Output of a DFT surrogate:

antifluorite magnesium silicide, (331) surface plane, from the bulk band edges by ML-HSE06 -> ionisation energy 3.83 eV
Sr2BiInSe5 (strontium bismuth indium selenide) in Cc, No. 9, (11-2) surface plane, from the bulk band edges by ML-HSE06 -> ionisation energy 5.57 eV
Sr3YCrO6 (strontium yttrium chromium oxide) in R-3c, No. 167, (10-17) surface plane, from the bulk band edges by ML-HSE06 -> ionisation energy 4.59 eV
Ba2GeP2 in P21/c, (100) surface, from the bulk band edges by ML-r2SCAN -> ionisation energy 2.79 eV
Ba2TmTaO6 in R-3, (11-20) surface, from the bulk band edges by ML-HSE06 (remark: 4f levels left out) -> ionisation energy 6.95 eV
Fe2ZnSiTe2Se2 in C2, No. 5, (111) surface plane, from the bulk band edges by ML-r2SCAN -> ionisation energy 5.11 eV
BAuO3 in Pbcm, No. 57, (010) surface plane, from the bulk band edges by ML-HSE06 -> ionisation energy 8.31 eV
Cd2TiO4 (cadmium titanium oxide) in P4322, No. 95, (110) surface plane, from the bulk band edges by ML-r2SCAN -> ionisation energy 5.89 eV